Estimated by a model fitted to DFT

{"formula": "film of W2C (101) [Pbcn] on SnSe (100) [Pnma]", "xc": "estimated r²SCAN+rVV10", "remark": "this method failed a lab check: work of separation", "work of separation W_sep [J/m^2]": 2.02}
{"formula": "Fm-3m ThP(100) on Pnma PtSi(100)", "xc": "estimated r²SCAN+rVV10", "work of separation W_sep [J/m^2]": 2.13}
{"formula": "film of V3Sn (100) [Pm-3n] on LuMg (100) [Pm-3m]", "xc": "estimated r²SCAN+rVV10", "work of separation W_sep [J/m^2]": 3.06}
{"formula": "film of ZrSi2 (010) [Cmcm] on LaZn (110) [Pm-3m]", "xc": "estimated r²SCAN+rVV10", "work of separation W_sep [J/m^2]": 2.66}
{"formula": "film of PtIn2 (110) [Fm-3m] on NaO (10-10) [P-62m]", "xc": "estimated r²SCAN+rVV10", "remark": "this method failed a lab check: work of separation", "work of separation W_sep [J/m^2]": 1.09}
{"formula": "film of V3Sn (110) [Pm-3n] on PbZrO3 (100) [Pbam]", "xc": "estimated r²SCAN+rVV10", "remark": "this method failed a lab check: work of separation", "work of separation W_sep [J/m^2]": 2.81}
{"formula": "Pm-3m MgPd(110) on Pnma PdSi(101)", "xc": "estimated r²SCAN+rVV10", "work of separation W_sep [J/m^2]": 2.41}
{"formula": "film of SiO2 (110) [I-42d] on Sb2Te2Se (0001) [R-3m]", "xc": "estimated r²SCAN+rVV10", "work of separation W_sep [J/m^2]": 0.51}
{"formula": "P4/mbm Mo3B2(110) on Immm V3B4(001)", "xc": "estimated r²SCAN+rVV10", "work of separation W_sep [J/m^2]": 6.04}
{"formula": "film of Na (100) [Im-3m] on YB6 (111) [Pm-3m]", "xc": "estimated r²SCAN+rVV10", "work of separation W_sep [J/m^2]": 0.79}
{"formula": "F-43m GaAs(111)B on P63mc ZnS(0001)B", "xc": "estimated r²SCAN+rVV10", "work of separation W_sep [J/m^2]": 0.49}
{"formula": "film of PmPo (100) [Fm-3m] on CdTe (100) [F-43m]", "xc": "estimated r²SCAN+rVV10", "remark": "this method failed a lab check: work of separation", "work of separation W_sep [J/m^2]": 0.98}